{"compound": "glassy Lu0.57Hf0.43OxNy (N/(N+O) = 0.13)", "method": "ML-r2SCAN", "remark": "a learned potential made the glass", "static dielectric constant": 18.2}